# Neural-network predictions for possibly hypothetical materials (not first-principles results)

monoclinic Ra2Sr7Np3O18 (C2/m, monoclinic) / ML-DFT-r2SCAN / maximum spin moment within an atomic sphere 1.0 μB